Rough figures, taken from calculations and perturbed at random

At the approximate HSE06 level, a calcium dopant on a hafnium site complexed with a tungsten dopant on a hafnium site in m-hafnium dioxide shows an Eb (energy released on pairing) for Ca_Hf²⁻ + W_Hf⁰ → (Ca_Hf–W_Hf)²⁻ of 0.26 eV. According to approximate HSE06, a magnesium dopant on a hafnium site complexed with a nitrogen dopant on an oxygen site in hafnium zirconate (No. 7) (an ordered alloy) (remark: the host may rearrange around N_O(+5); N_O(+5) may not be converged) has an Eb (energy released on pairing) for Mg_Hf²⁻ + N_O⁵⁺ → (Mg_Hf–N_O)³⁺ of 3.47 eV. At the approximate HSE06 level, a silicon antisite on the carbon site complexed with hydrogen at an interstitial site in 4H-carborundum shows an Eb (energy released on pairing) for Fermi energy at mid-gap of 0.42 eV. At the approximate HSE06 level, a zinc monovacancy complexed with a zinc monovacancy in sphalerite (zinc(II) sulfide) (remark: v_Zn–v_Zn can rearrange into a lower defect) shows an Eb (energy released on pairing) for V_Zn²⁻ + V_Zn⁰ → (V_Zn–V_Zn)²⁻ of 0.71 eV. According to approximate HSE06, Ga on In's site next to a vacancy of O in bixbyite In2O3 (Ia-3) has an Eb (energy released on pairing) for neutral pair from neutral constituents of 0.45 eV. At the approximate HSE06 level, a fluorine dopant on an oxygen site complexed with a phosphorus dopant on a silicon site in hafnon (hafnium orthosilicate) shows an Eb (energy released on pairing) for Fermi energy at mid-gap of -1.24 eV. At the approximate HSE06 level, a hafnium dopant on an yttrium site complexed with hydrogen at an interstitial site in cubic yttrium(III) oxide (No. 206) shows an Eb (energy released on pairing) for Hf_Y¹⁺ + H_i¹⁺ → (Hf_Y–H_i)²⁺ of -0.37 eV. At the approximate HSE06 level, a chlorine dopant on an oxygen site complexed with an aluminum monovacancy in sapphire (aluminium oxide) (remark: Cl_O–v_Al can rearrange into a lower defect; v_Al can rearrange into a lower defect) shows an Eb (energy released on pairing) for Cl_O¹⁺ + V_Al⁰ → (Cl_O–V_Al)¹⁺ of 3.34 eV. At the approximate HSE06 level, a carbon dopant on an oxygen site complexed with a lanthanum dopant on a zirconium site in baddeleyite (zirconium oxide) (remark: the host may rearrange around C_O(+4)) shows an Eb (energy released on pairing) for C_O⁴⁺ + La_Zr¹⁻ → (C_O–La_Zr)³⁺ of 1.28 eV. At the approximate HSE06 level, a carbon dopant on an oxygen site complexed with an indium dopant on a gallium site in monoclinic gallia shows an Eb (energy released on pairing) for Fermi energy at the conduction band edge of -0.2 eV. At the approximate HSE06 level, B on Si's site next to a vacancy of N in β-Si3N4 (P63/m) (remark: B_Si–v_N(-2) has rearranged away from the named sites) shows an Eb (energy released on pairing) for B_Si¹⁻ + V_N¹⁻ → (B_Si–V_N)²⁻ of -0.71 eV. According to approximate HSE06, a sodium dopant on a zinc site complexed with lithium at an interstitial site in B4 zinc(II) oxide (remark: a level of Na_Zn may be missing) has an Eb (energy released on pairing) for neutral pair from neutral constituents of 3.05 eV. According to approximate HSE06, an indium dopant on a cadmium site complexed with a phosphorus dopant on a tellurium site in cubic cadmium(II) telluride has an Eb (energy released on pairing) for In_Cd¹⁺ + P_Te¹⁻ → (In_Cd–P_Te)⁰ of 1.09 eV. According to approximate HSE06, boron at a substitutional site complexed with platinum at a substitutional site in diamond cubic elemental silicon has an Eb (energy released on pairing) for Fermi energy at the conduction band edge of -0.03 eV. According to approximate HSE06, a hafnium dopant on an aluminum site complexed with a hafnium dopant on an aluminum site in wurtzite aluminium nitride has an Eb (energy released on pairing) for Hf_Al¹⁻ + Hf_Al¹⁻ → (Hf_Al–Hf_Al)²⁻ of 1.57 eV. At the approximate HSE06 level, a carbon dopant on an arsenic site complexed with a boron monovacancy in zinc-blende boron monoarsenide shows an Eb (energy released on pairing) for C_As¹⁻ + V_B⁰ + h⁺ → (C_As–V_B)⁰ of 0.79 eV.